All results below come from a machine-learned surrogate that estimates what the named method would give; none is a calculation or measurement. Some random noise has been added.

Q: What is the estimated HSE06 pair binding energy (neutral charge states, negative if unbound) for a defect pair in Ge with an extra Na atom between lattice sites next to Zr substituting for Ge? A: 0.6 eV.
System: P at a site normally held by O next to the Cu_i defect in polar orthorhombic HfO2 (remark: all defects neutral); functional: estimated HSE06; pair binding energy: 3.80 eV.
For the N monovacancy in wurtzite GaN after capturing an extra Cu atom between lattice sites (remark: all defects neutral), the pairwise binding energy expected from estimated HSE06 is 3.0 eV.
With exchange and correlation described by estimated HSE06, the defect-pair binding energy for the La-on-Si substitution immediately neighbouring Se substituting for Ge in SiGe, ordered as zinc blende (the real alloy is random) (remark: all defects neutral) is 2.6 eV.
With exchange and correlation described by estimated HSE06, the total association energy (energy released when the vacancy and all dopants come together, all species neutral) for a vacancy with two In and one C on neighbouring lattice sites in Ge (Fd-3m) is 2.0 eV.
The estimated HSE06 data give the defect binding energy (pair and separate parts all uncharged, positive means bound) for the S monovacancy with substitutional Pd on the Zn site as its nearest neighbour in ZnS as 2.5 eV.
Here the film-substrate work of separation (including relaxation, with the impurity remaining on the surface where it is more stable) for an overlayer of RuAl(110) on ζ-Fe2N-type Mo2C(111) with O impurities at 1.2e15 cm⁻² at the buried interface (remark: this method has passed no lab check, and failed one on pairs that react) is given by estimated r2SCAN+rVV10 as 2.1 J/m².
With the estimated r2SCAN functional, the relaxed work of separation (impurity left on the energetically preferred surface) for a film of AgMg(110) on aluminium diboride-type ScB2(10-11) with 4.8 atoms of Cr per square nanometre at the interface (remark: not checked against measurements) works out to 2.1 J/m2.
System: the V_Te defect directly beside Si at a site normally held by Te in CdTe; functional: estimated HSE06; neutral-state binding energy: 1.7 eV.
What does estimated HSE06 give for the neutral-pair binding energy (positive when the pair is more stable than its separate neutral parts) of SiGe, ordered as zinc blende (the real alloy is random) with Na at a site normally held by Ge sitting right next to substitutional Fe on the Si site? 1.2 eV.
The estimated r2SCAN segregation energy for one Cl atom in an interstitial position at the Si(111) face beneath a layer of Os (remark: an idealized interface) is about -3.24 eV.
